Machine-learning estimates, not calculations

{"formula": "monoclinic HfO2", "case": "Cu_i-N_i complex", "xc": "estimated HSE06", "remark": "shallow levels aren't counted", "+3/+2 thermodynamic level (from VBM) [eV]": 1.9}